Ir(111) on a Si3N4(10−10) (β-silicon nitride structure) substrate by ML-r²SCAN+rVV10 → spacing 2.0 Å
Cu4 Sc2 Si2 Sn2 Y1 [Immm] by ML-DFT-r2SCAN → elastic constant (C33) 203 GPa
Cu3TaTe4 [P-43m], W on Ta's site by ML-DFT-HSE06 (remark: further charges may be stable) → transition level below conduction band (0/-1) 0.2 eV
Hf3 N1 O5 Sc8 Ti3 [Cm] by ML-DFT-r2SCAN → highest plasma frequency 2.1 eV
Bi2 La1 Pd1 [P4/nmm] by ML-r²SCAN+rVV10 → reflectance (dip in reflectance) 41 %
B2 La2 O7 Sr1 [P63/m] by ML-r²SCAN+rVV10 → hole density of states mass 3.8 m_e
Al2 Cu3 O12 Si3 [Ia-3d] by ML-r²SCAN+U and HSE06 → reflectance below the gap 0.08
Cu4 Hf1 Pd1 [F-43m] by ML-DFT-r2SCAN → rms Fermi velocity 3.9 ×10⁵ m/s
S4 Sr1 Y2 [Pnma] by ML-r²SCAN+rVV10 shifted to the HSE06 gap → efficiency of an ideal solar cell 0.5 μm thick by direct absorption 2 %
LaSc(BO3)2 [R-3] by ML-r²SCAN shifted to the HSE06 gap → refractive index at 589 nm 1.8
Al1 Br1 Se1 [Pnma] by ML-r²SCAN+rVV10 → hole density of states mass 3.7 m_e
Ag1 Co2 Zr1 [R-3m] by ML-DFT-r2SCAN → net moment 0.04 μB/atom